the RuO₂(101)–Pb(111) interface was studied in ML-r²SCAN+rVV10 (remark: this method failed a lab check), where its separation work equals 1.2 J m-2.
Within ML-DFT (r2SCAN), Y₂Au₁₇ (R3̄m) is found to have an estimated band gap of 0.0 eV.